A fitted model's guesses for known or invented materials (not first-principles results):

Formula, Space group, Case, Method, Remark, Result
amorphous Mg70Ba13P10Ge7 oxide, -, -, ML-r²SCAN+rVV10, a learned potential made the glass, density 3.62 g/cm³
GaAs, C2/c, (10-1) surface, ML-r2SCAN, -, E_vac − E_VBM 5.11 eV
Tl₃NaGe₄, Cmcm, -, ML-r2SCAN, -, E_form 0.03 eV per atom
MnFe₃Co₃Rh, P4/mbm, -, ML-r2SCAN, -, estimated bandgap energy 0.00 eV
Ca₂LaRh₉, R-3m, -, ML-r2SCAN, -, E_form -0.39 eV per atom
Li2TcI6, R-3c, (0001) surface, ML-r2SCAN, -, E_vac − E_VBM 6.40 eV
KPrP₄O₁₂, C2/c, -, ML-HSE06, 4f levels left out, estimated bandgap energy 7.54 eV
1L-SnS₂/NbN(100), -, -, ML-r²SCAN+rVV10, -, work of separation without relaxation 2.91 J m-2
Sr₃Lu₂O₆, I4/mmm, -, ML-r2SCAN, -, estimated bandgap energy 3.06 eV
Au2AgGe, Fm-3m, -, ML-r2SCAN, -, E_form 0.11 eV per atom
"germanium-silicon-arsenic-tellurium glass (5 at.% Ge, 10 at.% Si, 7 at.% As and 78 at.% Te)", -, -, ML-HSE06, a learned potential made the glass, estimated Eg (without band tails) 1.35 eV
ZrRhSi(012) slab, Pnma, -, ML-r2SCAN, -, specific surface energy 2.28 J m-2
Sr₉H₄Pd₃PtAu₃, R3m, -, "ML-r²SCAN, from the Fermi surface", -, average Drude plasma frequency 2.26 eV
Pnma Ni2Si(101) on P-3m1 Cs2PtC2(10-10), -, -, ML-r²SCAN+rVV10, this method failed a lab check, work of separation (WoS) 0.56 J m-2
TlScCCl₂, P2₁/m, "point defect V_{Sc}×, Sc-rich", ML-r2SCAN, -, E_f 7.61 eV
Mg₂Mn₆Nb₃Cu₄, Fmm2, -, ML-r2SCAN, -, E_form 0.03 eV per atom
ScNiRhSi₂, I-4m2, -, ML-r2SCAN, -, plasma energy 4.40 eV
KSbAs₂S₆(10-2) slab, P2₁, -, ML-r2SCAN, -, specific surface energy 0.17 J m-2
"germanium-arsenic-antimony-tellurium glass (5 at.% Ge, 51 at.% As, 6 at.% Sb and 38 at.% Te)", -, -, ML-r²SCAN+D3, a learned potential made the glass, energy of formation 0.10 eV per atom
Mo₂O, I4₁/amd, "point defect V_{Mo}×, Mo-rich", ML-r2SCAN, -, E_f 0.22 eV
Na₂ZrTe₃(010) slab, C2/m, -, ML-r²SCAN+rVV10, -, E_vac − E_VBM 4.93 eV
Hf₂Ga–InGaP₂(001) interface, -, -, ML-r2SCAN, -, interface energy -0.27 J m-2
Ga₀.₆₈₇₅In₀.₃₁₂₅As/Al₀.₉₃₇₅In₀.₀₆₂₅As heterostructure on a (110) InP substrate, -, -, ML-HSE06 + SOC, this method failed a lab check, VBO (In₀.₃₁₂₅Ga₀.₆₈₇₅As − In₀.₀₆₂₅Al₀.₉₃₇₅As) 0.43 eV
AsPSe₄, I222, -, ML-GW (G0W0 from r²SCAN), -, estimated bandgap energy 2.49 eV
Tc₂Os₇C(10-11) slab, P-6m2, -, ML-r2SCAN, -, specific surface energy 3.57 J m-2
Ag3BeTe4, I-42m, -, ML-r2SCAN, -, bulk modulus K 50.1 GPa
GaP₀.₄₃₇₅As₀.₅₆₂₅/Ga₀.₇₅In₀.₂₅As heterostructure on a (110) Ge substrate, -, -, ML-HSE06 + SOC, this method failed a lab check, VBO (GaAs₀.₅₆₂₅P₀.₄₃₇₅ − In₀.₂₅Ga₀.₇₅As) -0.29 eV
lithium antimonide, P6₃/mmc, -, "ML-r²SCAN+rVV10, quasi-harmonic to first order", -, r²SCAN orientation-averaged coefficient of linear thermal expansion at 300 K 24.4 ppm/K
1L-PtTe₂/Ni(100), -, -, ML-r²SCAN+rVV10, -, work of separation without relaxation 1.89 J m-2
SrCaSi, Pmmn, -, ML-HSE06, -, estimated bandgap energy 0.53 eV
AlSiP, P3m1, "point defect C_{P}, growth conditions most conducive to defect formation", ML-r²SCAN with HSE06 band edges, further charges may be stable, formation energy (EF = Eg/2) 1.07 eV
body-centered cubic Nb(110) on an orthorhombic As₂O₅(101) substrate, -, -, ML-r²SCAN+rVV10, this method failed a lab check, work of separation (WoS) 5.32 J m-2